film of MoO3(100) (Pnma) on PrOCl(001) (P4/nmm) by ML-r²SCAN+rVV10 with HSE06 band edges (remark: 4f levels left out) => hole barrier from MoO3 into PrOCl -1.73 eV
film of TiO2(101) (I41/amd) on YOF(0001) (R-3m) by ML-r²SCAN+rVV10 with HSE06 band edges => hole barrier from TiO2 into YOF -0.25 eV
film of Sr2SnS4(010) (Ama2) on GaAs(100) (F-43m), lattice match 2 by ML-r²SCAN+rVV10 with HSE06 band edges => hole barrier from Sr2SnS4 into GaAs -2.02 eV
film of SrO(100) (Fm-3m) on ZnO(10-10) (P63mc) by ML-r²SCAN+rVV10 with HSE06 band edges => hole barrier from SrO into ZnO 0.10 eV
film of GeTe(11-20) (R3m) on BaSnO3(100) (Pm-3m) by ML-r²SCAN+rVV10 with HSE06 band edges => hole barrier from GeTe into BaSnO3 2.87 eV
film of HfSe3(001) (P21/m) on NdGaO3(110) (Pnma) by ML-r²SCAN+rVV10 with HSE06 band edges (remark: 4f levels left out) => hole barrier from HfSe3 into NdGaO3 1.43 eV
F-43m AlSb(110) on P42/mnm SnO2(100), fit 3 by ML-r²SCAN+rVV10 with HSE06 band edges => hole barrier from AlSb into SnO2 3.23 eV
film of Ge(110) (Fd-3m) on MoO3(100) (Pnma) by ML-r²SCAN+rVV10 with HSE06 band edges => hole barrier from Ge into MoO3 2.92 eV
film of PtAs2(100) (Pa-3) on PbTiO3(100) (Pm-3m) by ML-r²SCAN+rVV10 with HSE06 band edges => hole barrier from PtAs2 into PbTiO3 1.68 eV
I41/amd In2S3(001) on C2/c BiO2(11-1) by ML-r²SCAN+rVV10 with HSE06 band edges => hole barrier from In2S3 into BiO2 1.08 eV
film of SrMoO4(001) (I41/a) on AlSb(110) (F-43m) by ML-r²SCAN+rVV10 with HSE06 band edges => hole barrier from SrMoO4 into AlSb -4.25 eV
film of CdSnP2(110) (I-42d) on GeTe(110) (Fm-3m) by ML-r²SCAN+rVV10 with HSE06 band edges => hole barrier from CdSnP2 into GeTe -1.01 eV
Ibam Ba2ZnBi2(010) on Pbcn MgNb2O6(100) by ML-r²SCAN+rVV10 with HSE06 band edges => hole barrier from Ba2ZnBi2 into MgNb2O6 4.89 eV
film of ZnSnF6(01-12) (R-3) on SiGe(110) (F-43m) by ML-r²SCAN+rVV10 with HSE06 band edges => hole barrier from ZnSnF6 into SiGe -5.56 eV
film of SrZrN2(10-14) (R-3m) on Ag2SiS3(10-1) (P21/c) by ML-r²SCAN+rVV10 with HSE06 band edges => hole barrier from SrZrN2 into Ag2SiS3 1.13 eV
Fm-3m LiI(110) on Fm-3m ZrO2(110) by ML-r²SCAN+rVV10 with HSE06 band edges => hole barrier from LiI into ZrO2 1.80 eV
film of CaO(100) (Fm-3m) on Ca2Si(001) (Pnma) by ML-r²SCAN+rVV10 with HSE06 band edges => hole barrier from CaO into Ca2Si -3.83 eV
film of ZnSiO3(100) (C2/c) on Ga2AsP(100) (P-4m2) [zincblende (110)] by ML-r²SCAN+rVV10 with HSE06 band edges => hole barrier from ZnSiO3 into Ga2AsP -2.85 eV
film of RbI(100) (Fm-3m) on LiAlSi(100) (F-43m) by ML-r²SCAN+rVV10 with HSE06 band edges => hole barrier from RbI into LiAlSi -3.35 eV
film of Sb2Se3(101) (Pnma) on CuGaS2(110) (I-42d) by ML-r²SCAN+rVV10 with HSE06 band edges => hole barrier from Sb2Se3 into CuGaS2 -0.39 eV
film of CaPdF6(11-20) (R-3) on La2SiO5(100) (P21/c) by ML-r²SCAN+rVV10 with HSE06 band edges => hole barrier from CaPdF6 into La2SiO5 -2.39 eV
film of Li2Te(111) (Fm-3m) on CdS(11-20) (P63mc) by ML-r²SCAN+rVV10 with HSE06 band edges => hole barrier from Li2Te into CdS 0.62 eV
film of Gd3BiO3(100) (C2/m) on BaTiO3(100) (P4mm), lattice match 2 by ML-r²SCAN+rVV10 with HSE06 band edges (remark: 4f levels left out) => hole barrier from Gd3BiO3 into BaTiO3 3.96 eV
film of PbF4(001) (I4/mmm) on AlAs(110) (F-43m) by ML-r²SCAN+rVV10 with HSE06 band edges => hole barrier from PbF4 into AlAs -3.19 eV
film of La2O2Se(0001) (P-3m1) on Te(10-10) (P3121) by ML-r²SCAN+rVV10 with HSE06 band edges => hole barrier from La2O2Se into Te -0.53 eV
film of NaScO2(10-14) (R-3m) on BaCl2(001) (Pnma) by ML-r²SCAN+rVV10 with HSE06 band edges => hole barrier from NaScO2 into BaCl2 0.89 eV
Pbcm CaNb2O4(010) on R-3m CdCN2(01-12) by ML-r²SCAN+rVV10 with HSE06 band edges => hole barrier from CaNb2O4 into CdCN2 2.52 eV
film of AlN(10-10) (P63mc) on Cs2P3(111) (Fmmm) by ML-r²SCAN+rVV10 with HSE06 band edges => hole barrier from AlN into Cs2P3 -2.67 eV
film of CsH(100) (Fm-3m) on BiI3(0001) (R-3) by ML-r²SCAN+rVV10 with HSE06 band edges => hole barrier from CsH into BiI3 2.25 eV
P42/nmc HfO2(101) on P63/mmc MoSe2(0001) by ML-r²SCAN+rVV10 with HSE06 band edges => hole barrier from HfO2 into MoSe2 -2.64 eV
film of LiCoO2(10-14) (R-3m) on TiO2(110) (P42/mnm) by ML-r²SCAN+rVV10 with HSE06 band edges => hole barrier from LiCoO2 into TiO2 0.93 eV
film of RbTmO2(0001) (R-3m) on AlSb(110) (F-43m) by ML-r²SCAN+rVV10 with HSE06 band edges (remark: 4f levels left out) => hole barrier from RbTmO2 into AlSb 0.26 eV